Estimates, from a fitted model

# ML-estimated forbidden gap [eV]; ML-estimated Debye temperature [K]; ML-estimated enthalpy of formation ΔH_f [eV/atom]
HfLaO₇TiY | 3.59 476 -3.7
Ca₃GaP₃ | 1.41 381 -1.1
Ge0.25Pd0.75SeS | 1.23 208 -0.31
Si0.6Hf1.4N2O | 3.61 414 -2.2
Ba₂O₆SbTm | 4.32 459 -3.1
AlCu₂InTe₄ | 1.45 211 -0.40
Li6Ba(SO5)2 | 7.22 477 -2.4
C₆Cu₆Li | 1.92 361 0.37
FeH2CSO3F | 2.93 345 -1.3
K₀.₁₂VAg₁.₈₈I₃O₁₁ | 2.42 231 -0.72
Ga₂S₄Sr | 3.98 290 -1.4
AlAs₄K₃Sr₃ | 1.36 217 -0.9
Cs₂O₁₀W₃ | 3.48 256 -2.3
BiS0.6O0.4Br | 1.85 152 -0.8
I₉Sb₂Tl₃ | 1.92 106 -0.45
Se0.01S0.99O2 | 3.68 192 -1.1
V2O2.25Te0.75 | 0.41 375 -2.1
CoGaO₃ | 2.10 573 -1.8
Cu₀.₉Ag₀.₁HgTe₂ | 0.45 160 -0.14
GaGeLa₄S₁₀Tl | 2.61 264 -1.7
NdO₈ScV₂ | 3.40 440 -3.1
H₇LaPdZn₂ | 1.77 324 -0.31
SnZr₀.₆₈Ti₀.₃₂S₃ | 1.17 246 -1.2
Se₀.₀₅Te₀.₉₅ | 0.36 152 -0.02
Cl₆Cs₂KV | 2.55 171 -2.1
tetragonal AuCl₈In₅ (P4̄2c) | 2.61 140 -1.0
NaSn0.95Ge0.05 | 0.66 193 -0.23
tetragonal Zn₀.₉Cd₀.₁Al₂S₄ (I4̄) | 4.22 374 -1.3
NbS₅Sb | 1.47 233 -0.60
Mo₀.₉₉Re₀.₀₁Se₂ | 1.42 252 -0.79
tetragonal ZnIn₂Se₃.₅₁Te₀.₄₉ (I4̄2m) | 1.70 204 -0.68
RbScSe₂ | 2.40 251 -1.8